Compound; Symmetry; Theory; Bulk modulus of elasticity [GPa]
tetragonal Co₃NIr₄; P4/mmm, #123; ML-r²SCAN; 287
InIr2Au3Si2; P3m1; ML-r²SCAN; 157